Estimated by a model fitted to DFT

[ML-predicted r2SCAN+rVV10] Fm3̄m HfN(100)/I4/mmm Pt₂Si(112): interfacial work of separation = 3 J m-2